Predictions of a model fitted to DFT for possibly hypothetical materials

Formula & Space group & Functional & Result \\
\hline
ZnSi5Ga & C2/c & ML-r2SCAN & plasma frequency 3.07 eV \\
TiRu5Au4 & P4/mmm & ML-r2SCAN & plasma frequency 5.09 eV \\
tetragonal Al$_{4}$Fe$_{2}$Co$_{8}$PtAu & I4/m & ML-r2SCAN & plasma frequency 4.48 eV \\
monoclinic Sc$_{2}$Pd$_{5}$Bi$_{3}$ & C2/m & ML-r2SCAN & plasma frequency 2.94 eV \\
ScCr6IrTe12 & R-3m & ML-r2SCAN & plasma frequency 1.53 eV \\
hexagonal YHf$_{2}$Al$_{3}$ & P6$_{3}$/mmc & ML-r2SCAN & plasma frequency 3.01 eV \\
Ir2PdGe & P21/m & ML-r2SCAN & plasma frequency 3.80 eV \\
cubic NbTi$_{4}$Pd & F$\bar{4}$3m & ML-r2SCAN & plasma frequency 2.13 eV \\
hexagonal Sc$_{7}$Si$_{12}$ & P6/m & ML-r2SCAN & plasma frequency 2.57 eV \\
Tb2Fe3Al & R-3m & ML-r2SCAN & plasma frequency 2.26 eV \\
tetragonal CrMn$_{2}$SbN & P$\bar{4}$2m & ML-r2SCAN & plasma frequency 2.79 eV \\
orthorhombic YNiCd$_{2}$ & Cmcm & ML-r2SCAN & plasma frequency 4.12 eV \\
orthorhombic TbPdGe & Pnma & ML-r2SCAN & plasma frequency 3.64 eV \\
monoclinic Hf$_{5}$Zr$_{2}$Ni$_{7}$Se$_{4}$ & C2/m & ML-r2SCAN & plasma frequency 2.25 eV \\
orthorhombic FeIn$_{14}$Ge & Amm2 & ML-r2SCAN & plasma frequency 4.79 eV \\
orthorhombic La$_{2}$Zn$_{3}$Cu$_{2}$PdPt$_{2}$ & Imm2 & ML-r2SCAN & plasma frequency 4.12 eV \\
tetragonal Hf$_{2}$CoPt & P4/mmm & ML-r2SCAN & plasma frequency 4.55 eV \\
orthorhombic CaAu$_{6}$In & Amm2 & ML-r2SCAN & plasma frequency 5.62 eV \\
Pr2SnSe & I41/amd & ML-r²SCAN+rVV10 & plasma frequency 2.08 eV \\
orthorhombic Er$_{12}$Ti$_{32}$Zn$_{9}$Sn$_{3}$ & Ama2 & ML-r2SCAN & plasma frequency 1.26 eV \\
monoclinic Bi$_{2}$ZrRh & Pm & ML-r2SCAN & plasma frequency 3.59 eV \\
monoclinic In$_{4}$GeAs$_{2}$Se & P2/m & ML-r²SCAN+rVV10 & plasma frequency 3.18 eV \\
hexagonal Zn$_{6}$AgIn & P$\bar{6}$m2 & ML-r2SCAN & plasma frequency 7.80 eV \\
hexagonal Ba$_{4}$InRh$_{2}$Cu & P$\bar{6}$m2 & ML-r²SCAN+rVV10 & plasma frequency 2.39 eV \\
monoclinic YSc$_{8}$Ni$_{7}$ & P2$_{1}$ & ML-r2SCAN & plasma frequency 2.24 eV \\
monoclinic Ti$_{6}$GaSn & P2$_{1}$/m & ML-r²SCAN+rVV10, from the Fermi surface & directionally averaged Drude plasma energy 1.75 eV \\
tetragonal Ti$_{5}$Ni$_{2}$P$_{4}$Au$_{2}$ & I$\bar{4}$ & ML-r2SCAN & plasma frequency 1.43 eV \\
HfZnSi2 & P2/m & ML-r2SCAN & plasma frequency 3.35 eV \\
tetragonal Ca$_{2}$RhPtN & P4/mmm & ML-r2SCAN & plasma frequency 4.52 eV \\
monoclinic Y$_{4}$Mg$_{3}$Pd$_{2}$ & P2/m & ML-r2SCAN & plasma frequency 2.77 eV \\
rhombohedral In$_{9}$Fe$_{5}$Si$_{2}$Ni$_{5}$Ag$_{11}$ & R3m & ML-r2SCAN & plasma frequency 3.45 eV \\
tetragonal YSc$_{2}$SnAl & P4/mmm & ML-r2SCAN & plasma frequency 1.76 eV \\